Estimates, from a fitted model

# ML-estimated enthalpy of formation [eV/atom]; ML-estimated thermal conductivity [W/(m K)]
IrPrSr<sub>3</sub>O<sub>6</sub> = -2.77 1.43
HoAl3AgF13 = -3.64 1.74
Zn<sub>0.2</sub>Mn<sub>2.8</sub>O<sub>4</sub> = -2.03 4.27
Li<sub>3</sub>AsSe<sub>3</sub> = -0.94 1.10
PrLiF<sub>4</sub> = -4.03 3.71
Lu<sub>2</sub>EuC<sub>3</sub>S<sub>10</sub> = -1.01 1.62
scandium hexaboride (ScB<sub>6</sub>) = -0.41 51
Sr(HO)2 = -2.01 8.1
Ta4Zn5 = -0.13 20.9
Al<sub>4</sub>Zr<sub>4</sub>As<sub>6</sub>O<sub>19</sub> = -2.60 4.19
Au<sub>2</sub>LaCs<sub>3</sub>F<sub>12</sub> = -2.50 0.80
SiAg6S5 = -0.30 0.280
Ge0.4Ti0.6O2 = -2.74 5.6
yttrium monobromide (YBr) = -1.55 1.94
H<sub>2</sub>Hg = 0.26 2.90
cubic NbGa (Pm-3m) = -0.38 29.6